A fitted model's guesses for known or invented materials (not first-principles results)

| compound | symmetry | system | theory | remark | result |
|---|---|---|---|---|---|
| ZnTi(VO₄)₂ (0 1 0) | P2₁/m | from the bulk band edges | ML-r²SCAN | - | ionization energy 8.11 eV |
| AuZn(110) on top of monoclinic HfO₂(111̄) | - | - | ML-r2SCAN+rVV10 with HSE06 band edges | this method failed a lab check | electron barrier 1.96 eV |